Rough figures, taken from calculations and perturbed at random

Compound	Symmetry	System	Theory	Remark	Result
Sc2O3	Ia-3	Br migration by the interstitial mechanism, bixbyite, charge -1	approximate DFT-r2SCAN	In r2SCAN a form with the displaced host atom further from the guest, or the host further rearranged, lies up to 1.2 eV below the lowest compact form	3D migration barrier 1.54 eV
rhombohedral YOF	R-3m, #166	migration of the In_Y–V_Y pair, -3 charge state	approximate DFT-r2SCAN	-	migration barrier in the (0 0 1) plane 3.49 eV